Estimated by a model fitted to DFT

Compound; Space group; Case; Method; Binding energy (W_Zn⁺¹ + Hᵢ⁺¹ ⇌ (W_Zn–Hᵢ)⁺², > 0 is attractive) [eV]
ZnTe; F-43m; W on Zn's site next to interstitial H; surrogate HSE; -0.03